Calculated results with some random noise added

When the nitrogen–hydrogen complex (N_As–Hᵢ) in gallium monoarsenide (GaAs) is calculated with approximate HSE06, the binding energy ((N_As–Hᵢ)• formed from N_As× + Hᵢ•, positive if bound) is 1.46 eV.
When the hafnium–tin complex (Hf_Ga–Sn_Ga) in beta-gallia [No. 12] is calculated with approximate HSE06, the binding energy (Fermi level at the host's own trapped hole's level, positive if bound) is -0.41 eV.
We ran approximate HSE06 on Li on Ga's site next to Zn on Ga's site in wurtzite GaN [P63mc] and found that its binding energy ((Li_Ga–Zn_Ga)′ formed from Li_Ga× + Zn_Ga′, positive if bound) is -0.03 eV.
When the hafnium–silicon complex (Hf_Zr–Si_Zr) in monoclinic zirconium oxide is calculated with approximate HSE06, the binding energy (neutral defects, positive if bound) is 0.03 eV.
When the scandium–yttrium complex (Sc_Hf–Y_Hf) in o-hafnium dioxide [No. 29] is calculated with approximate HSE06 (remark: the host may rearrange around Sc_Hf–Y_Hf(0)), the binding energy (neutral defects, positive if bound) is 0.36 eV.
When the carbon–fluorine complex (C_Si–F_C) in 4H-carborundum is calculated with approximate HSE06, the binding energy ((C_Si–F_C)× formed from C_Si× + F_C×, positive if bound) is 1.9 eV.
When Sn on In's site next to a vacancy of In in bixbyite In2O3 [Ia-3] is calculated with approximate HSE06, the binding energy ((Sn_In–V_In)′′ formed from Sn_In• + V_In′′′, positive if bound) is 1.08 eV.
When the oxygen–sulfur complex (O_P–S_P) in indium monophosphide (InP) is calculated with approximate HSE06, the binding energy ((O_P–S_P)•• formed from O_P• + S_P•, positive if bound) is -0.2 eV.
When the aluminum–gold complex (Al_Si–Au_Si) in elemental silicon (Si) is calculated with approximate HSE06, the binding energy ((Al_Si–Au_Si)′′ formed from Al_Si′ + Au_Si′, positive if bound) is 0.29 eV.
When the aluminum–yttrium complex (Al_Ti–Y_Ti) in anatase titanium(IV) oxide [No. 141] is calculated with approximate HSE06, the binding energy (neutral defects, positive if bound) is 0.14 eV.
When the aluminum–hydrogen complex (Al_Zn–Hᵢ) in zinc telluride (ZnTe) is calculated with approximate HSE06, the binding energy ((Al_Zn–Hᵢ)•• formed from Al_Zn• + Hᵢ•, positive if bound) is -0.43 eV.
When Y on Zr's site next to Y on Zr's site in ZrSiO4 [I41/amd] is calculated with approximate HSE06, the binding energy ((Y_Zr–Y_Zr)′ formed from Y_Zr′ + Y_Zr×, positive if bound) is -0.11 eV.